Properties predicted by machine learning for known or invented materials (not calculations):

Calculations on C12H17ClN4O (P-1) with ML-DFT-r2SCAN yield a hole mass of 9.4 m_e.